Estimates from a network trained on simulations for possibly hypothetical materials (not calculations).

Calculations on Ba$_{3}$Sr$_{3}$AlGe$_{6}$Pt$_{4}$ (P4/nmm) with ML-DFT-r2SCAN yield a longitudinal elastic wave velocity (v$_{l}$) of 3.62 km/s.

With ML-r²SCAN+rVV10, we obtain for LaBiPdS$_{5}$ (Pmc2$_{1}$) a longitudinal elastic wave velocity (v$_{l}$) of 3.99 km/s.

Calculations on Ba$_{2}$PtZn (Cm) with ML-r²SCAN+rVV10 yield a longitudinal elastic wave velocity (v$_{l}$) of 2.16 km/s.

Calculations on MoCo$_{5}$ (P2$_{1}$/m) with ML-DFT-r2SCAN yield a longitudinal elastic wave velocity (v$_{l}$) of 6.00 km/s.

With ML-DFT-r2SCAN, we obtain for MnAgPt (Pnma) a longitudinal elastic wave velocity (v$_{l}$) of 4.13 km/s.

Calculations on Zr$_{4}$CoCd (F-43m) with ML-DFT-r2SCAN yield a longitudinal elastic wave velocity (v$_{l}$) of 4.59 km/s.

With ML-r²SCAN+rVV10, we obtain for C$_{4}$H$_{14}$MnBr$_{8}$O$_{6}$ (P-1) a longitudinal elastic wave velocity (v$_{l}$) of 2.85 km/s.

Calculations on Y$_{7}$Zn$_{4}$Cr$_{2}$Fe$_{2}$ (P4mm) with ML-DFT-r2SCAN yield a longitudinal elastic wave velocity (v$_{l}$) of 4.41 km/s.

With ML-DFT-r2SCAN, we obtain for ScPt6Zn4 (P-6m2) a longitudinal elastic wave velocity (v$_{l}$) of 4.11 km/s.

With ML-DFT-r2SCAN, we obtain for P$_{3}$Pd$_{20}$Pt$_{12}$ (Pbam) a longitudinal elastic wave velocity (v$_{l}$) of 4.27 km/s.

With ML-DFT-r2SCAN, we obtain for Y6SnSe2S3 (C2/m) a longitudinal elastic wave velocity (v$_{l}$) of 5.21 km/s.

With ML-DFT-r2SCAN, we obtain for BaAl4Sn2 (P42/mnm) a longitudinal elastic wave velocity (v$_{l}$) of 4.01 km/s.

With ML-DFT-r2SCAN, we obtain for Ga$_{4}$C$_{2}$AsSe (P-6m2) a longitudinal elastic wave velocity (v$_{l}$) of 5.47 km/s.

Calculations on Y6SnO2S3 (C2/m) with ML-DFT-r2SCAN yield a longitudinal elastic wave velocity (v$_{l}$) of 5.58 km/s.

With ML-DFT-r2SCAN, we obtain for La3V2Fe2Co13Os3 (I4mm) a longitudinal elastic wave velocity (v$_{l}$) of 4.52 km/s.

With ML-DFT-r2SCAN, we obtain for Sr$_{9}$La$_{3}$Mg$_{2}$Zr$_{8}$ (P3m1) a longitudinal elastic wave velocity (v$_{l}$) of 3.41 km/s.

With ML-DFT-r2SCAN, we obtain for ScMg$_{3}$Pd$_{2}$ (Pmc2$_{1}$) a longitudinal elastic wave velocity (v$_{l}$) of 4.63 km/s.

With ML-DFT-r2SCAN, we obtain for Dy$_{3}$MgIn$_{4}$Cu$_{3}$Ag$_{2}$ (P-62m) a longitudinal elastic wave velocity (v$_{l}$) of 3.88 km/s.

Calculations on LiSc$_{2}$O (R-3m) with ML-DFT-r2SCAN yield a longitudinal elastic wave velocity (v$_{l}$) of 6.12 km/s.

Calculations on LaFe3Ge2 (P63/mmc) with ML-DFT-r2SCAN yield a longitudinal elastic wave velocity (v$_{l}$) of 4.91 km/s.

With ML-DFT-r2SCAN, we obtain for Sr$_{2}$LaPt$_{4}$Sn$_{3}$ (P-4m2) a longitudinal elastic wave velocity (v$_{l}$) of 3.30 km/s.

With ML-DFT-r2SCAN, we obtain for Pr$_{3}$Cr$_{2}$Ge$_{3}$ (Cmcm) a longitudinal elastic wave velocity (v$_{l}$) of 4.48 km/s.

With ML-DFT-r2SCAN, we obtain for V2NiPd4Au (P4/mmm) a longitudinal elastic wave velocity (v$_{l}$) of 4.89 km/s.

Calculations on plutonium(III) bromide (PuBr$_{3}$) (P6$_{3}$/m) with ML-r²SCAN+rVV10 yield a longitudinal elastic wave velocity (v$_{l}$) of 2.80 km/s.